| compound | space group | system | theory | remark | result |
|---|---|---|---|---|---|
| NaYP₂O₇ (001) surface | P2₁/m | - | ML-r2SCAN | - | surface formation energy 0.62 J m⁻² |
| Ba₂ScMn₂TlBr₆Cl₆ | P1̄ | - | ML-r2SCAN+U+rVV10 | without LO-TO splitting | highest Γ-point phonon frequency 295 1/cm |
| glassy In₀.₆₃Sn₀.₂₄Ga₀.₁₃O₁.₆₂ | - | - | ML-r2SCAN+rVV10 | a learned potential made the glass | density ρ 6.64 g/cc |
| TmAgSe2 | P212121 | - | ML-r2SCAN | - | bulk elastic modulus 58 GPa |
| BiZnAlSe4 | P4/nnc | - | ML-r2SCAN+rVV10 | - | rigidity modulus 20.4 GPa |
| Cs2NaScBr6 | P21 | - | ML-r2SCAN+rVV10 | - | predicted bandgap 3.61 eV |
| R-3c InF3(10-14) on Fm-3m Ba2MgWO6(100) | - | - | ML-r2SCAN+rVV10 with HSE06 band edges | - | Ev(InF₃) - Ev(Ba₂MgWO₆) -2.94 eV |
| ZnSeO4·H2O | C2/c | - | ML-r2SCAN | - | effective mass of electrons 0.47 m_e |
| Ni3V2O8 | Cmce | - | ML-r2SCAN | - | average linear thermal expansion coefficient at 300 K 7.3 10⁻⁶/K |
| Al₀.₄₃₇₅Ga₀.₅₆₂₅As/Al₀.₄₃₇₅Ga₀.₅₆₂₅As₀.₆₂₅P₀.₃₇₅, strained to Ge (110) | - | - | ML-HSE06 with spin–orbit coupling | this method failed a lab check | Ec(Al₀.₄₃₇₅Ga₀.₅₆₂₅As₀.₆₂₅P₀.₃₇₅) - Ec(Al₀.₄₃₇₅Ga₀.₅₆₂₅As) -0.07 eV |
| Li₂BaCa₂Ge₂Te₄Po₂ | R3̄m | - | ML-r2SCAN+rVV10 | - | rigidity modulus 20.6 GPa |
| glassy Al₂O₃-ZrO₂-MgO (33.6 mol% ZrO₂ and 26.6 mol% MgO, balance Al₂O₃) | - | - | ML-r2SCAN+rVV10 | a learned potential made the glass | energy of formation ΔEf -3.30 eV per atom |
| SrScTl2AgF9 | C2/c | - | ML-r2SCAN | - | enthalpy of formation -2.99 eV per atom |
| CdAlSbS | R3m | sulfur-site fluorine | ML-DD-RSH-CAM | further charges may be stable | (0/1-) level relative to the valence band maximum 1.05 eV |
| AlTcP23O47 | P1 | - | ML-HSE06 | - | predicted bandgap 2.84 eV |
| WRh3 on ZnS(001) | - | - | ML-r2SCAN with HSE06 band edges | this method failed a lab check | Schottky barrier Φn 1.30 eV |
| BaCaHfZrO₆ (211) surface | F4̄3m | - | ML-r2SCAN | - | E_vac − E_VBM 5.26 eV |
| Sr₂GeS₄ (101̄) surface | P2₁ | - | ML-r2SCAN+rVV10 | - | E_vac − E_VBM 4.96 eV |
| Sr3V2O8 | C2/m | (201) surface, from the bulk band edges | ML-HSE06 | - | E_vac − E_VBM 7.22 eV |
| P3̄m1 CaMg₂N₂ (0001) deposited on P6₃mc GaN (0001)A | - | - | ML-r2SCAN+rVV10 with HSE06 band edges | - | Ev(CaMg₂N₂) - Ev(GaN) 0.50 eV |
| glassy Si₄₆Te₃₆As₁₈ | - | - | ML-r2SCAN+rVV10 | a learned potential made the glass | energy of formation ΔEf 0.07 eV per atom |
| Sr₂InVS₅ | P2₁2₁2₁ | - | ML-r2SCAN | - | hole effective mass 6.7 m_e |
| Cd | I4/mmm | Zn as a dilute alloying solute | ML-r2SCAN | - | solution energy relative to the elemental solute 0.37 eV |
| RaPtPoO₆ | P2₁ | - | ML-r2SCAN | - | enthalpy of formation -1.27 eV per atom |